Surrogate-model predictions

When the anti-rutile-type Ti2N(111)/Hf(0001) interface is calculated with ML-r²SCAN+rVV10 (remark: this method has passed no lab check, and failed one on pairs that react), the reversible work per unit area to separate the interface into two free surfaces is 3.63 J/m2. We ran ML-r²SCAN+rVV10 on face-centered cubic Rh(111)/antifluorite K2Te(111) (remark: this method failed a lab check: work of separation) and found that its work per unit area to separate the interface into two free surfaces is 1.11 J/m2. We ran ML-r²SCAN+rVV10 on cubic ThN(100)/cubic RbCl(100) (remark: this method failed a lab check: work of separation) and found that its work per unit area to separate the interface into two free surfaces is 0.34 J/m2. We ran ML-r²SCAN+rVV10 on R-3m SrCeN2(10-14) on C2221 Y3TaO7(100) and found that its work per unit area to separate the interface into two free surfaces is 1.44 J/m2. When Fm-3m Cu(111) on P-6m2 WN(10-10) is calculated with ML-r²SCAN+rVV10, the work per unit area to separate the interface into two free surfaces is 1.97 J/m2. We ran ML-r²SCAN+rVV10 on orthorhombic IrSi(010)/trigonal CaCd2Sb2(0001) (remark: this method failed a lab check: work of separation) and found that its work per unit area to separate the interface into two free surfaces is 1.39 J/m2. We ran ML-r²SCAN+rVV10 on C2/m CuAl(10-1) on P63/mmc Hf(0001) and found that its work per unit area to separate the interface into two free surfaces is 3.41 J/m2. We ran ML-r²SCAN+rVV10 on the rutile-type OsO2(110)/TiAl(101) interface (remark: this method has passed no lab check, and failed one on pairs that react) and found that its reversible work per unit area to separate the interface into two free surfaces is 4.18 J/m2. When rock-salt ThGe(100)/rutile-type RuO2(110) is calculated with ML-r²SCAN+rVV10, the work per unit area to separate the interface into two free surfaces is 3.38 J/m2. We ran ML-r²SCAN+rVV10 on Pnma CoB(110) on I41/a CaMoO4(101) (remark: this method failed a lab check: work of separation) and found that its work per unit area to separate the interface into two free surfaces is 1.2 J/m2. We ran ML-r²SCAN+rVV10 on L12 VRh3(100)/hexagonal Dy(0001) and found that its work per unit area to separate the interface into two free surfaces is 4.27 J/m2. We ran ML-r²SCAN+rVV10 on zinc-blende BN(100)/tetragonal RuIn3(001) and found that its work per unit area to separate the interface into two free surfaces is 1.46 J/m2. When trigonal Sb2Te(0001)/rhombohedral Bi4Te3(10-14) is calculated with ML-r²SCAN+rVV10 (remark: this method failed a lab check: work of separation), the work per unit area to separate the interface into two free surfaces is 0.4 J/m2. When the Hf-terminated aluminium diboride-type HfB2(0001)/Cu3Au(111) interface is calculated with ML-r²SCAN+rVV10 (remark: this method has passed no lab check, and failed one on pairs that react), the reversible work per unit area to separate the interface into two free surfaces is 4.21 J/m2. When P63/mmc Hf(0001) on P63/mmc PdTe(0001) is calculated with ML-r²SCAN+rVV10, the work per unit area to separate the interface into two free surfaces is 3.36 J/m2. When orthorhombic Sr2Ta2O7(010)/rhombohedral KHoS2(10-14) is calculated with ML-r²SCAN+rVV10, the work per unit area to separate the interface into two free surfaces is 0.79 J/m2. When P213 PtAl(110) on F-43m AlP(110) is calculated with ML-r²SCAN+rVV10 (remark: this method failed a lab check: work of separation), the work per unit area to separate the interface into two free surfaces is 2.13 J/m2. When cubic RuSi(110)/cubic RbCl(100) is calculated with ML-r²SCAN+rVV10, the work per unit area to separate the interface into two free surfaces is 0.33 J/m2. We ran ML-r²SCAN+rVV10 on P4/mmm BaNb4O6(001) on I-42m Cu2HgSiTe4(001) (remark: this method failed a lab check: work of separation) and found that its work per unit area to separate the interface into two free surfaces is 0.97 J/m2. We ran ML-r²SCAN+rVV10 on hexagonal Re(10-10)/α-Ti3AlC2(0001) and found that its work per unit area to separate the interface into two free surfaces is 5.38 J/m2. When orthorhombic Pd2B(010)/tetragonal SrNb4O6(001) is calculated with ML-r²SCAN+rVV10, the work per unit area to separate the interface into two free surfaces is 1.48 J/m2. We ran ML-r²SCAN+rVV10 on tetragonal Ti5Si4(001)/tetragonal PdS(001) (remark: this method failed a lab check: work of separation) and found that its work per unit area to separate the interface into two free surfaces is 3.63 J/m2. When hexagonal Zr5Si3(10-10)/hexagonal Hf5Si3(10-10) is calculated with ML-r²SCAN+rVV10, the work per unit area to separate the interface into two free surfaces is 4.99 J/m2. When R3m NiS(11-20) on Fm-3m KCl(100) is calculated with ML-r²SCAN+rVV10 (remark: this method failed a lab check: work of separation), the work per unit area to separate the interface into two free surfaces is 0.28 J/m2. We ran ML-r²SCAN+rVV10 on body-centered cubic Nb(111)/trigonal AgScSe2(10-12) (remark: this method failed a lab check: work of separation) and found that its work per unit area to separate the interface into two free surfaces is 2.28 J/m2. We ran ML-r²SCAN+rVV10 on Ca(001) on Ti-ended Ti2SC(0001) (211 MAX structure) (remark: this method has passed no lab check, and failed one on pairs that react) and found that its reversible work per unit area to separate the interface into two free surfaces is 1.88 J/m2. We ran ML-r²SCAN+rVV10 on hexagonal close-packed Os(10-10)/hexagonal SrAgP(10-10) (remark: this method failed a lab check: work of separation) and found that its work per unit area to separate the interface into two free surfaces is 2.45 J/m2. When R-3m RbDyO2(0001) on Fm-3m Rb2SnCl6(111) is calculated with ML-r²SCAN+rVV10, the work per unit area to separate the interface into two free surfaces is 0.31 J/m2. When R-3c PrAlO3(01-12) on P4/nmm WO3(001) is calculated with ML-r²SCAN+rVV10, the work per unit area to separate the interface into two free surfaces is 1.84 J/m2. When Im-3m Nb(110) on Pbcm PbO(100) is calculated with ML-r²SCAN+rVV10 (remark: this method failed a lab check: work of separation), the work per unit area to separate the interface into two free surfaces is 0.9 J/m2. We ran ML-r²SCAN+rVV10 on FeB-type ZrGe(001)/cubic GaP(110) (remark: this method failed a lab check: work of separation) and found that its work per unit area to separate the interface into two free surfaces is 1.4 J/m2. When monoclinic TaON(100)/tetragonal Ba2OTe(001) is calculated with ML-r²SCAN+rVV10, the work per unit area to separate the interface into two free surfaces is 0.77 J/m2.